# ML estimates for real and hypothetical materials (not simulated directly)

ML-r2SCAN+U predicts that Li2Pd3O4 (Immm, no. 71) has a predicted band-gap energy of 0.58 eV.

ML-DFT-r2SCAN predicts that Y2Ir3CuP4 (R3m, no. 160) has a predicted band-gap energy of 0.00 eV.